Estimates, from a fitted model

# ML-estimated elastic constant C12 [GPa]; ML-estimated formation enthalpy [eV/atom]; ML-estimated hardness [HV]; ML-estimated shear modulus [GPa]; ML-estimated volume per atom [Å³]
Mg0.22Nb0.78PbO3: 72, -2.29, 527, 48.2, 13.58
Lu0.09Ni0.91: 117, -0.20, 370, 76, 12.18
Mo0.1Zr0.9: 75, -0.06, 270, 31.0, 22.4
F2: 3.57, -0.22, 53, 3.52, 15.15
BeZnSb6: 30.6, -0.06, 330, 26.4, 28.0
Ni0.2H1.8: 6.2, 0.17, 110, 9.4, 8.13
Os0.5Pt0.5: 221, 0.07, 310, 171, 14.34
Y2.81Sb1.19O6.91: 103, -3.22, 1000, 85, 13.04